Learned estimates of DFT results for real and hypothetical materials (not simulated directly).

Formula; Method; Minimum atom–atom distance between film and substrate [Å]
Ca3SnO (110)/La2O2S (0001), coincidence cell 2; ML-r2SCAN+rVV10; 2.25
SrPd2 (111)/BaHCl (001); ML-r2SCAN+rVV10; 2.54
La2Hf2O7 (110)/CaTa4O11 (11-20); ML-r2SCAN+rVV10; 1.92
Sr2Ge (100)/WP2 (010); ML-r2SCAN+rVV10; 2.58
Cmcm Ta3N5(001) on P43212 Y2Ge2O7(001), fit 2; ML-r2SCAN+rVV10; 1.95
PtSb (10-10)/LiCoO2 (10-14); ML-r2SCAN+rVV10; 2.43
Ar (111)/AlInP2 (112) [zincblende (110)], coincidence cell 3; ML-r2SCAN+rVV10; 3.60
Nb (110)/CsN3 (100); ML-r2SCAN+rVV10; 2.08
cubic C (100)/Ar (111); ML-r2SCAN+rVV10; 3.54
Cmcm La3TaO7(110) on F-43m BP(110); ML-r2SCAN+rVV10; 1.41
V3Sn (110)/BaF2 (111); ML-r2SCAN+rVV10; 1.96
Mg2SiO4 (101)/TiB2 (10-12); ML-r2SCAN+rVV10; 1.83
BaO (100)/SrAgP (0001); ML-r2SCAN+rVV10; 2.41
NbAs2 (20-1)/CuAlS2 (101); ML-r2SCAN+rVV10; 2.35
SrF2 (111)/BaSb2O6 (11-20); ML-r2SCAN+rVV10; 2.03
KLaO2 (0001)/CdSnAs2 (101); ML-r2SCAN+rVV10; 2.74
PdHg (101)/Zr3AlN (021); ML-r2SCAN+rVV10; 2.51
P63mc CdS(10-10) on Fm-3m Cu(100), fit 3; ML-r2SCAN+rVV10; 2.29
ilmenite-type CaSnO3 (01-12)/Na3OCl (100); ML-r2SCAN+rVV10; 2.09
Cu3VS4 (100)/Na2Se (110); ML-r2SCAN+rVV10; 2.31
Ir3Ge7 (110)/SnO (001); ML-r2SCAN+rVV10; 2.67
CoSi2 (111)/LaCd (100); ML-r2SCAN+rVV10; 2.82
CoSi (100)/BaCu2O2 (100); ML-r2SCAN+rVV10; 1.77
NiB (010)/LaH2 (110), coincidence cell 3; ML-r2SCAN+rVV10; 1.99
DyCl3 (001)/NaTlO2 (10-14); ML-r2SCAN+rVV10; 2.34
CaZnF4 (112)/Ga2Te5 (121), coincidence cell 2; ML-r2SCAN+rVV10; 1.94
Pnma Pt2Ge3(201) on F-43m InP(110); ML-r2SCAN+rVV10; 2.32
PdGa (100)/NbPd3 (001); ML-r2SCAN+rVV10; 2.56
As2S3 (010)/AlPO4 (0001); ML-r2SCAN+rVV10; 2.15
ZnGa2Se4 (100)/ScAlN2 (010) [wurtzite (10-10)]; ML-r2SCAN+rVV10; 2.14
NiB (010)/GaGeTe (0001); ML-r2SCAN+rVV10; 2.73
Fm-3m ThN(100) on R-3m Bi2Te2Se(0001); ML-r2SCAN+rVV10; 3.22